Surrogate-model predictions

At the ML-r2SCAN+rVV10 level, thorium(111) on top of KPrS2(10-14) (remark: this method failed a lab check: work of separation) shows an ideal work of separation (W_sep) of 0.9 J m⁻².